Estimates, from a fitted model

Na2Mn2S3O12, ML-estimated index n: 1.6 (RT)
Parameter used for SbH4BrO4 — ML-estimated refractive index: 1.69
fwiw the ML-estimated refractive index of CuLiKF4 is 1.5